crystal & space group & method & estimated bandgap [eV] \\
\hline
BiMg2Se2(AsSe4) & Cmc21 & ML-DD-r2SCANH with spin-orbit coupling & 1.9 \\
AgCaBeAlTe4 & I-4 & ML-DFT-HSE06 & 2.5 \\
KHg2InS4 & I222 & ML-DFT-HSE06 & 2.5 \\
Ge$_{2}$BP & R3m, No. 160 & ML-DFT-HSE06 & 0.5 \\